# Approximate values from a learned model (not calculations)

When FrK2As (No. 185) is calculated with ML-r2SCAN meta-GGA, the electronic part of the relative permittivity (ε_el) is 6.65.
We ran ML-r2SCAN+rVV10 with HSE06 band edges on Ti2O(10-10) [P-3m1] on top of SnO2(100) [P42/mnm] (remark: this method failed a lab check) and found that its E_c − E_F at the interface is -0.57 eV.
When a (010)-oriented surface of InAl2N3 (No. 9) is calculated with an ML model of the study of adsorption in HSE06+D4 (starting from r2SCAN+rVV10's structures), the adsorption energy of sulfur from HSE06 with the D4 dispersion correction is -0.79 eV.
We ran ML-r2SCAN meta-GGA on a (331)-oriented surface of Pd2TaPb (No. 225) and found that its WF is 4.46 eV.
We ran ML-r2SCAN meta-GGA on RhV3Te8 (C2/m) and found that its ρ(300 K) is 135 μΩ-cm.
We ran ML-r2SCAN meta-GGA on TiAsO3N (No. 76) and found that its predicted band gap is 2.28 eV.
When a (010)-oriented surface of YTaOsPtSb2 (No. 31) is calculated with ML-r2SCAN meta-GGA, the γ_surf is 1.47 J m-2.
When Ga4Ru7As6 (No. 11) is calculated with ML-r2SCAN meta-GGA, the bulk modulus B is 169 GPa.
We ran ML-r2SCAN+rVV10 on BaMg2P2(0001) [P-3m1]/SrZrN2(10-14) [R-3m] (remark: this method failed a lab check) and found that its interface separation energy is 1.13 J m-2.
We ran ML-r2SCAN meta-GGA on a dilute Mn solute in Ga (Fm-3m) and found that its heat of solution ΔH_sol from the pure element is -0.29 eV.
We ran ML-r2SCAN meta-GGA on BaPd(SO3)2 (No. 15) and found that its static dielectric constant κ is 6.9.
We ran ML-HSE06 hybrid DFT on Ra3Mo2O9 (No. 15) and found that its static dielectric constant κ is 29.4.
We ran ML-r2SCAN+U on the V_{O}[0] defect in NiGaO(AsO4) (No. 2) (O-rich regime) and found that its formation energy E_f is 2.62 eV.
We ran ML-r2SCAN+rVV10 with HSE06 band edges on a Ca(001)/LaGaO3(100) stack and found that its E_c − E_F at the interface is 1.21 eV.
When amorphous SiO2/HfO2 with an oxide layer of 75% Ta and 25% Gd is calculated with ML-r2SCAN meta-GGA (remark: a learned potential made the glass; this method failed a lab check; the HfO2 is largely crystalline), the ΔVt is -0.173 V.
We ran ML-r2SCAN meta-GGA on amorphous Se-Ge-In (35 at.% Ge and 20 at.% In, balance Se) (remark: a learned potential made the glass) and found that its ε_s is 25.4.
When a dilute Te dopant in manganese (No. 225) is calculated with ML-r2SCAN meta-GGA, the heat of solution ΔH_sol from the pure element is 0.50 eV.
When the Zn_{i} defect in zinc gallate (No. 14) is calculated with ML-r2SCAN with HSE06 band edges (remark: further charges may be stable), the donor level (+1/0) above E_v is 3.83 eV.
We ran ML-r2SCAN, from the Fermi surface on LaNiAu2 (No. 189) and found that its ⟨ħω_p⟩ is 3.69 eV.
When the V_{Al}[0] defect in Ba3Sr3Al8Ga (No. 216) (Al-rich regime) is calculated with ML-r2SCAN meta-GGA, the formation energy E_f is 0.94 eV.
We ran ML-r2SCAN+rVV10 with HSE06 band edges on a K(110)/PbWO4(101) stack and found that its E_c − E_F at the interface is 0.59 eV.
When Zr3Bi2P6S2O22 (No. 29) is calculated with ML-r2SCAN meta-GGA, the average linear thermal expansion coefficient at 300 K is 5.4 ppm/K.
When Y2O3(110) [Ia-3]/YFeO3(001) [Pnma] is calculated with ML-r2SCAN+rVV10 (remark: this method failed a lab check), the interface separation energy is 1.84 J m-2.
When Sr3Ir on amorphous ZrO2 with 4.5 O/nm² between them is calculated with ML-r2SCAN meta-GGA (remark: a learned potential made the glass), the rigid work of separation is 3.01 J m-2.